Machine-learning estimates, not calculations

Task: estimate the ML-predicted HSE06 result for a pair made of strontium incorporated on the aluminum sublattice and a vanadium interstitial in 2H-AlN (remark: shallow levels aren't counted).
Answer: (+/2+) defect level above the top of the valence band 2.24 eV